1. 1L MoSi₂N₄/NbC(100) interface: ML-r²SCAN+rVV10 Wad (unrelaxed) 0.5 J/m2
2. 1L h-BN/MoSi₂(110) interface: ML-r²SCAN+rVV10 Wad (unrelaxed) 0.4 J/m2
3. monolayer Sb2Te3 on Ag(100): ML-r²SCAN+rVV10 Wad (unrelaxed) 0.9 J/m2
4. 1L SnS/Rh(100) interface: ML-r²SCAN+rVV10 Wad (unrelaxed) 3.0 J/m2
5. 1L HfS₂/Mo(111) interface: ML-r²SCAN+rVV10 Wad (unrelaxed) 2.2 J/m2
6. 1L α-In₂Se₃ (octahedral In down)/Al(110) interface: ML-r²SCAN+rVV10 Wad (unrelaxed) 1.7 J/m2
7. 1L WSSe (S side down)/Mg(0001) interface: ML-r²SCAN+rVV10 Wad (unrelaxed) 0.5 J/m2
8. 1L WSSe (Se side down)/Ir(100) interface: ML-r²SCAN+rVV10 Wad (unrelaxed) 1.4 J/m2
9. 1L α-In₂Se₃ (tetrahedral In down)/Pb(110) interface: ML-r²SCAN+rVV10 Wad (unrelaxed) 0.3 J/m2
10. 1L GeSe/Hf(0001) interface: ML-r²SCAN+rVV10 Wad (unrelaxed) 4.5 J/m2
11. 1L PdSe₂/NiTe₂ interface: ML-r²SCAN+rVV10 Wad (unrelaxed) 0.3 J/m2
12. 1L phosphorene/AuAl₂(111) interface: ML-r²SCAN+rVV10 Wad (unrelaxed) 1.0 J/m2
13. 1L phosphorene/MoSi₂(110) interface: ML-r²SCAN+rVV10 Wad (unrelaxed) 1.7 J/m2
14. 1L SnO/Rh(100) interface: ML-r²SCAN+rVV10 Wad (unrelaxed) 2.7 J/m2
15. monolayer SnSe on Re(0001): ML-r²SCAN+rVV10 Wad (unrelaxed) 2.7 J/m2
16. 1L GaSe/CoSi₂(111) interface: ML-r²SCAN+rVV10 Wad (unrelaxed) 0.3 J/m2
17. monolayer TiS3 on VS2: ML-r²SCAN+rVV10 Wad (unrelaxed) 0.3 J/m2
18. monolayer MoTe2 on WSi2(110): ML-r²SCAN+rVV10 Wad (unrelaxed) 1.0 J/m2
19. 1L phosphorene/CoSi₂(111) interface: ML-r²SCAN+rVV10 Wad (unrelaxed) 1.3 J/m2
20. monolayer MoS2 on TaN(100): ML-r²SCAN+rVV10 Wad (unrelaxed) 1.6 J/m2
21. monolayer TiS3 on Cu(111): ML-r²SCAN+rVV10 Wad (unrelaxed) 1.3 J/m2
22. 1L Sb₂Te₃/PdTe₂ interface: ML-r²SCAN+rVV10 Wad (unrelaxed) 0.3 J/m2
23. monolayer antimonene on Pt(110): ML-r²SCAN+rVV10 Wad (unrelaxed) 3.3 J/m2
24. 1L PdSe₂/Pb(111) interface: ML-r²SCAN+rVV10 Wad (unrelaxed) 0.5 J/m2